To the reader: each result here is what a machine-learned model estimates the named functional would give, not a calculation or measurement. Some random noise has been added.

The table lists the ML-HSE06 binding energy (neutral pair relative to its separate neutral parts, positive if bound) for an extra Au atom between lattice sites immediately neighbouring a single W interstitial in CeO2 (Fm-3m) as 1.4 eV.
The ML-r2SCAN prediction for the segregation energy (final minus initial energy as the dopant leaves the semiconductor interior for the best interface site) of the Os (hcp)/Si(001) heterointerface hosting substitutional Sn on the Si site (remark: an idealized interface) is -1.1 eV.
ML-r2SCAN segregation energy per atom (most stable interface position minus a position inside the semiconductor) for a single In atom replacing Si placed at the NbSi2 (CrSi2 type)-on-SiGe(001) interface (remark: an idealized interface): about -0.86 eV.
In ML-HSE06, the interstitial trapping energy (energy before capture minus energy after, neutral charge states throughout) associated with the Cu interstitial trapped by the dopant-decorated vacancy N4V in germanium is 1.6 eV.
With exchange and correlation described by ML-HSE06, the binding energy (separated minus paired, all defects neutral) for the nearest-neighbour pair of C at an interstitial site and one C atom in an interstitial position in Ge (Fd-3m) is 2.89 eV.
